Surrogate-model predictions

We ran ML-predicted r2SCAN+rVV10 on Ru(0001) on Li2CO3(001) (zabuyelite structure) (remark: this method failed a lab check: a work of adhesion's change between two substrates) and found that its separation work is 0.46 J/m^2.
When P63/mmc TiSe(10-10) on P42/mnm Bi2MgO6(110) is calculated with ML-predicted r2SCAN+rVV10 (remark: this method failed a lab check: work of separation), the ideal work of separation (W_sep) is 3.37 J/m^2.
When orthorhombic KO(110) deposited on cubic SrO(100) is calculated with ML-predicted r2SCAN+rVV10, the ideal work of separation (W_sep) is 0.43 J/m^2.
When tetragonal CuAlS2(101) deposited on NaCl-type TbN(100) is calculated with ML-predicted r2SCAN+rVV10, the ideal work of separation (W_sep) is 0.93 J/m^2.
When the Cu(111)–CaMoO4(112) interface is calculated with ML-predicted r2SCAN+rVV10 (remark: this method failed a lab check: a work of adhesion's change between two substrates), the separation work is 0.7 J/m^2.
We ran ML-predicted r2SCAN+rVV10 on R-3m TlSbTe2(0001) on F-43m ZnTe(111)A and found that its ideal work of separation (W_sep) is 0.3 J/m^2.
When orthorhombic Cu3Ge(001) deposited on cubic C(111) is calculated with ML-predicted r2SCAN+rVV10 (remark: this method failed a lab check: work of separation), the ideal work of separation (W_sep) is 4.13 J/m^2.
When tetragonal TiAl(101) deposited on rhombohedral MgAl2Se4(0001) is calculated with ML-predicted r2SCAN+rVV10 (remark: this method failed a lab check: work of separation), the ideal work of separation (W_sep) is 0.47 J/m^2.
When GdFeO3-type SrRuO3(010) deposited on hexagonal PdTe(10-10) is calculated with ML-predicted r2SCAN+rVV10, the ideal work of separation (W_sep) is 0.98 J/m^2.
We ran ML-predicted r2SCAN+rVV10 on Im-3m Cs(111) on Pm-3m TiRu(110) and found that its ideal work of separation (W_sep) is 0.98 J/m^2.
We ran ML-predicted r2SCAN+rVV10 on trigonal Ti3O(10-10) deposited on orthorhombic Cs2P3(001) (remark: this method failed a lab check: work of separation) and found that its ideal work of separation (W_sep) is 0.29 J/m^2.
When rhombohedral Th3N4(01-15) deposited on rutile-type CoF2(100) is calculated with ML-predicted r2SCAN+rVV10, the ideal work of separation (W_sep) is 1.88 J/m^2.
We ran ML-predicted r2SCAN+rVV10 on orthorhombic Ni2Si(001) deposited on 3C-Ag(111) and found that its ideal work of separation (W_sep) is 2.48 J/m^2.
When Pm-3m SrTiO3(110) on Fm-3m HgF2(110) is calculated with ML-predicted r2SCAN+rVV10, the ideal work of separation (W_sep) is 2.24 J/m^2.
We ran ML-predicted r2SCAN+rVV10 on P4/mmm CuAu(001) on Pm-3m SrMg(100) and found that its ideal work of separation (W_sep) is 2.66 J/m^2.
When hexagonal Hf2S(10-12) deposited on monoclinic Ag2SiS3(001) is calculated with ML-predicted r2SCAN+rVV10 (remark: this method failed a lab check: work of separation), the ideal work of separation (W_sep) is 2.08 J/m^2.